Estimated by a model fitted to DFT

At the ML-r2SCAN+rVV10 level, Pm-3n Nb3Sn(111) on Fm-3m Rb2TeCl6(111) (remark: this method failed a lab check: work of separation) shows a work of interfacial separation of 1.6 J/m^2. According to ML-r2SCAN+rVV10, the tetragonal SrNb₄O₆(001)/wurtz-stannite AgCd₂GaS₄(100) interface (remark: this method failed a lab check: work of separation) has a work of interfacial separation of 1.07 J/m^2. According to ML-r2SCAN+rVV10, F-43m ZnTe(110) on P63cm GdInO3(10-10) has a work of interfacial separation of 0.73 J/m^2. At the ML-r2SCAN+rVV10 level, the orthorhombic ZrGe₂(010)/tetragonal HfO₂(001) interface (remark: this method failed a lab check: work of separation) shows a work of interfacial separation of 1.43 J/m^2. According to ML-r2SCAN+rVV10, P21/c HfO2(10-1) on Pmn21 Ag3AsS4(010) has a work of interfacial separation of 0.62 J/m^2. At the ML-r2SCAN+rVV10 level, the hexagonal Ti₂AlC(0001)/cubic La(111) interface shows a work of interfacial separation of 2.73 J/m^2. At the ML-r2SCAN+rVV10 level, P-6m2 TaN(11-20) on Fm-3m TbN(100) (remark: this method failed a lab check: work of separation) shows a work of interfacial separation of 2.79 J/m^2. At the ML-r2SCAN+rVV10 level, P6322 BaAl2O4(0001) on R-3m Bi2Te3(0001) shows a work of interfacial separation of 0.37 J/m^2. At the ML-r2SCAN+rVV10 level, the tetragonal AgInS₂(110)/cubic AlAs(110) interface shows a work of interfacial separation of 1.61 J/m^2. According to ML-r2SCAN+rVV10, the CsCl-type PrHg(110)/L21 Co₂FeAl(110) interface has a work of interfacial separation of 2.94 J/m^2. According to ML-r2SCAN+rVV10, the trigonal Ti₂O(0001)/orthorhombic BaZnOS(010) interface (remark: this method failed a lab check: work of separation) has a work of interfacial separation of 1.52 J/m^2. According to ML-r2SCAN+rVV10, Fm-3m YB12(111) on Fdd2 PtF4(010) (remark: this method failed a lab check: work of separation) has a work of interfacial separation of 4.29 J/m^2. At the ML-r2SCAN+rVV10 level, the hexagonal TaS₂(0001)/cubic RbF(100) interface (remark: this method failed a lab check: work of separation) shows a work of interfacial separation of 0.29 J/m^2. According to ML-r2SCAN+rVV10, the orthorhombic RuB₂(110)/orthorhombic Pd₇Se₄(110) interface has a work of interfacial separation of 2.74 J/m^2. At the ML-r2SCAN+rVV10 level, the orthorhombic YGe(001)/hexagonal MoS₂(0001) interface (remark: this method failed a lab check: work of separation) shows a work of interfacial separation of 0.83 J/m^2. According to ML-r2SCAN+rVV10, the cubic Fe₄N(111)/bcc W(110) interface has a work of interfacial separation of 5.44 J/m^2. At the ML-r2SCAN+rVV10 level, P63/mmc WS2(0001) on R-3m Ba3P2O8(01-15) shows a work of interfacial separation of 0.35 J/m^2. At the ML-r2SCAN+rVV10 level, the SiC(100) (F-43m)/half-Heusler TaRuSb(100) interface shows a work of interfacial separation of 4.45 J/m^2. At the ML-r2SCAN+rVV10 level, the D022 NbGa₃(101)/tetragonal MnF₂(101) interface (remark: this method failed a lab check: work of separation) shows a work of interfacial separation of 1.08 J/m^2. At the ML-r2SCAN+rVV10 level, the tetragonal YB₄(100)/tetragonal K₂PtCl₄(100) interface (remark: this method failed a lab check: work of separation) shows a work of interfacial separation of 0.72 J/m^2. At the ML-r2SCAN+rVV10 level, Cmcm TiSi2(010) on Pm-3m LaPd3(110) shows a work of interfacial separation of 3.4 J/m^2. According to ML-r2SCAN+rVV10, Fd-3m LaNi2(100) on Cmcm Nb2B3(010) has a work of interfacial separation of 3.45 J/m^2. According to ML-r2SCAN+rVV10, Fm-3m PbS(110) on Fd-3m Ge(110) has a work of interfacial separation of 1.07 J/m^2. According to ML-r2SCAN+rVV10, the cubic DyH₂(111)/hexagonal WS₂(0001) interface (remark: this method failed a lab check: work of separation) has a work of interfacial separation of 0.79 J/m^2.